# Learned estimates of DFT results for possibly hypothetical materials (not first-principles results)

Task: estimate the ML-r²SCAN with spin–orbit coupling result for triclinic Sr₂₂Ta₁₀O₄₇ in P1, no. 1.
Answer: spin-splitting parameter α of the conduction band 0.0723 eV Å

Q: What does ML-r2SCAN give for monoclinic Sc₃ZnN in C2/m, no. 12?
A: The ρ_calc is 4.17 g/cm³.

Q: What does ML-PBEsol give for hexagonal Co₃AlSn₂ in P6/mmm, no. 191?
A: The abs(P(EF)) is 1.3 %.

Q: What does ML-r2SCAN give for monoclinic MgCs₂F₈ in P2₁/c, no. 14?
A: The average phonon frequency is 215 cm-1.